Estimates for ideal, clean interfaces

Compound	Functional	Work of interfacial separation [J/m²]
lead chlorofluoride (001) with a barium calcium tungstate (110) overlayer	surrogate r2SCAN+rVV10	0.68
t-ZrO2(100) with a cubic hafnium oxide (110) overlayer	surrogate r2SCAN+rVV10	3.53
Cmcm YGe3(010) on Fdd2 Y3Ge5(011)	surrogate r2SCAN+rVV10	2.14
lithium iodide (100) with a magnesium iodide (0001) overlayer	surrogate r2SCAN+rVV10	0.16
sodium antimonide (0001) with a lead iodide (0001) [4H polytype] overlayer	surrogate r2SCAN+rVV10	0.26
t-HfO2(001) with a germanium(100) overlayer	surrogate r2SCAN+rVV10	1.02
bismuth oxychloride (001) with a silica(001) [P4_32_12] overlayer	surrogate r2SCAN+rVV10	1.05
zinc oxide (0001)A with a scandium disilicate (010) overlayer	surrogate r2SCAN+rVV10	1.82